Surrogate-model predictions

Within ML-r2SCAN+rVV10, the tetragonal SnO2(100)/cubic Na2O(110) interface is found to have a work of separation of 1.4 J/m².

Within ML-r2SCAN+rVV10, the tetragonal VNi3(101)/hexagonal NiSb(10-11) interface is found to have a work of separation of 3.9 J/m².

the cubic Fe(100)/cubic Ir(100) interface was studied in ML-r2SCAN+rVV10, where its work of separation equals 5.3 J/m².

Within ML-r2SCAN+rVV10, R-3m NiCl2(0001) on Pnma SrHfO3(010) is found to have a work of separation of 0.5 J/m².

Within ML-r2SCAN+rVV10, the cubic LiGa(111)/cubic TaIr3(110) interface is found to have a work of separation of 3.8 J/m².

the cubic Cs2PtCl6(111)/rhombohedral MgPSe3(0001) interface was studied in ML-r2SCAN+rVV10, where its work of separation equals 0.2 J/m².

Within ML-r2SCAN+rVV10, P4/mmm CuAu(101) on Fm-3m Ac(111) is found to have a work of separation of 2.6 J/m².

Within ML-r2SCAN+rVV10, P42/n Zr3Si(100) on Ibam SiS2(110) (remark: this method failed a lab check: work of separation) is found to have a work of separation of 2.1 J/m².